Surrogate-model predictions

compound & functional & remark & work of separation [J/m²] \\
\hline
PtSi(210) (MnP type) with a Ni(001) overlayer & ML-r²SCAN+rVV10 & this method has passed no lab check, and failed one on pairs that react & 3.51 \\
cubic NaCl(110)/orthorhombic HfGeTe₄(010) stack & ML-r²SCAN+rVV10 & - & 0.23 \\
TiSi(110) (FeB type) with a Sn(100) overlayer & ML-r²SCAN+rVV10 & this method has passed no lab check, and failed one on pairs that react & 1.59 \\
Pm-3m MgPd(111) on Fd-3m LuRh2(111) & ML-r²SCAN+rVV10 & - & 3.04 \\
I41/a BaWO4(001) on P4/nmm SmSF(001) & ML-r²SCAN+rVV10 & - & 0.91 \\
NaCl-type InTe(100)/monoclinic CuAl(001) stack & ML-r²SCAN+rVV10 & - & 1.31 \\
cubic NbO(100)/cubic SrZrO₃(100) stack & ML-r²SCAN+rVV10 & this method failed a lab check: work of separation & 3.12 \\
Fm-3m Au(100) on R-3m Bi2GeTe4(0001) & ML-r²SCAN+rVV10 & this method failed a lab check: work of separation & 0.92 \\
tetragonal TiAl(001)/orthorhombic PdSi(111) stack & ML-r²SCAN+rVV10 & - & 4.16 \\
cubic Fe₃O₄(111)/rhombohedral CaPtF₆(011̄2) stack & ML-r²SCAN+rVV10 & this method failed a lab check: work of separation & 2.94 \\
hexagonal BaAg₅(101̄0)/hexagonal Li₃P(0001) stack & ML-r²SCAN+rVV10 & this method failed a lab check: work of separation & 0.9 \\
P4/mmm NbRu(101) on Fm-3m TbTe(100) & ML-r²SCAN+rVV10 & - & 2.11 \\
trigonal Er₂O₂Se(0001)/orthorhombic InS(010) stack & ML-r²SCAN+rVV10 & - & 0.91 \\
Fd-3m MgIn2S4(100) on P-3m1 Sm2O2Se(01-11) & ML-r²SCAN+rVV10 & - & 0.58 \\
CaTiO₃(001) (orthorhombic perovskite type) with a Ce(001) overlayer & ML-r²SCAN+rVV10 & this method failed a lab check: a work of adhesion's change between two substrates & 2.03 \\
cubic Yb(111)/cubic RbBr(100) stack & ML-r²SCAN+rVV10 & this method failed a lab check: work of separation & 0.28 \\
β-Co(110)/tetragonal Fe₂B(211) stack & ML-r²SCAN+rVV10 & - & 4.37 \\
monoclinic Nb₂Se₃(101̄)/orthorhombic Pd₇Se₄(100) stack & ML-r²SCAN+rVV10 & - & 1.15 \\
rhombohedral Ti₈C₅(0001)/α-Ti₃AlC₂(0001) stack & ML-r²SCAN+rVV10 & - & 5.41 \\
α-Ga(111)/orthorhombic Rb₂P₃(111) stack & ML-r²SCAN+rVV10 & this method failed a lab check: work of separation & 0.84 \\
hexagonal Nb₃S₄(101̄0)/cubic CuBr(110) stack & ML-r²SCAN+rVV10 & this method failed a lab check: work of separation & 0.98 \\
Pm-3m ScRh3(111) on P4/mmm FePt(001) & ML-r²SCAN+rVV10 & - & 4.44 \\
P4/nmm TaMoN(001) on I4/m Ti4O5(100) & ML-r²SCAN+rVV10 & - & 1.93 \\
hexagonal LaGa₂(101̄1)/cubic LaPd₃(111) stack & ML-r²SCAN+rVV10 & - & 2.12 \\